Compound & Space group & Case & Theory & net magnetic moment change Δμ [Bohr magnetons] \\
\hline
Ga3 Pt4 Sc2 Si3 & Imm2, no. 44 & neutral scandium vacancy, Sc-rich & ML-r2SCAN & 0.01 \\